Machine-learning estimates, not calculations

ML-r2SCAN+rVV10 predicts that Pm-3n Mo3Ge(110) deposited on Pm-3m LaPd3(110) has an interfacial work of separation of 3.76 J m-2.
ML-r2SCAN+rVV10 gives Pmmn RuB2(001) deposited on Pm-3m LiTl(111) an interfacial work of separation of 2.37 J m-2.
ML-r2SCAN+rVV10 predicts that Pm-3m KNiF3(100) on I4mm Pb2ZrTiO6(110) [perovskite (100)] has an interfacial work of separation of 1.72 J m-2.
ML-r2SCAN+rVV10 predicts that Im-3m Ta(110) on F-43m BN(100) (remark: this method failed a lab check: work of separation) has an interfacial work of separation of 4.28 J m-2.
ML-r2SCAN+rVV10 gives P-3m1 ZrTe2(0001) deposited on Pna21 BeSiN2(010) (remark: this method failed a lab check: work of separation) an interfacial work of separation of 0.35 J m-2.
ML-r2SCAN+rVV10 predicts that Fm-3m Ag(111) on P6/mmm YGa2(11-20) has an interfacial work of separation of 2.14 J m-2.
ML-r2SCAN+rVV10 predicts that Pm-3m LaMg(110) deposited on Fm-3m SrSe(100) (remark: this method failed a lab check: work of separation) has an interfacial work of separation of 0.65 J m-2.
ML-r2SCAN+rVV10 gives I4/mmm ZrH2(101) on P-62m TaN(10-10) an interfacial work of separation of 3.38 J m-2.
ML-r2SCAN+rVV10 gives Fdd2 Y3Ge5(011) deposited on Pm-3m KMgF3(100) (remark: this method failed a lab check: work of separation) an interfacial work of separation of 0.92 J m-2.
ML-r2SCAN+rVV10 gives the YAlO3(001)/Rh(001) interface (remark: this method failed a lab check: a work of adhesion's change between two substrates) an interfacial work of separation of 1.81 J m-2.
ML-r2SCAN+rVV10 gives Pm-3n V3Si(110) deposited on Fm-3m Yb(111) an interfacial work of separation of 2.62 J m-2.
ML-r2SCAN+rVV10 predicts that I4/mmm Hf3Te2(001) deposited on P6/mmm YB2(10-11) has an interfacial work of separation of 0.88 J m-2.
ML-r2SCAN+rVV10 predicts that Fm-3m LiBr(100) deposited on Cmcm InPO4(011) has an interfacial work of separation of 0.82 J m-2.
ML-r2SCAN+rVV10 gives R-3m B6As(01-12) deposited on Fm-3m HfO2(111) an interfacial work of separation of 1.88 J m-2.
ML-r2SCAN+rVV10 predicts that P63/mmc Hf(0001) deposited on Fddd TiSi2(010) has an interfacial work of separation of 3.74 J m-2.
ML-r2SCAN+rVV10 gives P63/mmc Pt2B(10-10) deposited on P63/mmc NiSb(0001) an interfacial work of separation of 3.45 J m-2.
ML-r2SCAN+rVV10 gives I4/mmm WSi2(001) deposited on R-3m CdCl2(0001) (remark: this method failed a lab check: work of separation) an interfacial work of separation of 0.25 J m-2.
ML-r2SCAN+rVV10 gives P63/mmc MoS2(0001) deposited on R-3m KDyS2(0001) an interfacial work of separation of 0.24 J m-2.
ML-r2SCAN+rVV10 gives Fm-3m Cu(111) on Cmce Ba5Sb4(100) (remark: this method failed a lab check: work of separation) an interfacial work of separation of 1.65 J m-2.
ML-r2SCAN+rVV10 gives Pbcn Mo2C(010) deposited on P-31m PbSb2O6(11-20) (remark: this method failed a lab check: work of separation) an interfacial work of separation of 3.53 J m-2.
ML-r2SCAN+rVV10 predicts that Pnma PdGe(011) on P63/mmc Ru(10-10) has an interfacial work of separation of 3.42 J m-2.
ML-r2SCAN+rVV10 gives the MgCO3(10−14)/TiAl(101) interface (remark: this method failed a lab check: a work of adhesion's change between two substrates) an interfacial work of separation of 0.68 J m-2.
ML-r2SCAN+rVV10 gives Fm-3m Ag(100) deposited on I41/a CaWO4(001) (remark: this method failed a lab check: work of separation) an interfacial work of separation of 0.53 J m-2.
ML-r2SCAN+rVV10 gives Fm-3m CoSi2(111) on P42/nmc Nb4O5(201) an interfacial work of separation of 1.98 J m-2.